Machine-learning estimates for possibly hypothetical materials.

| formula | space group | theory | reflectivity below the band gap |
|---|---|---|---|
| mercury beryllium sulfide HgBeS2 | I-42d | ML-r2SCAN | 0.195 |
| alpha-anhydrous magnesium sulfate | - | ML-HSE06 | 0.0485 |
| mercury aluminum oxide HgAlO2 | R-3m | ML-r2SCAN | 0.215 |
| lithium silver fluoride Li2AgF5 | C2/m | ML-HSE06 | 0.0569 |
| Ba6PdTe5 | C2/m | ML-HSE06 | 0.177 |
| VSi2SbO10 | P1 | ML-r²SCAN and r²SCAN+rVV10 | 0.070 |
| BaSr2Zr2O7 | I4/mmm | ML-HSE06 | 0.107 |
| Sr6SiGeO10 | P-43m | ML-HSE06 | 0.073 |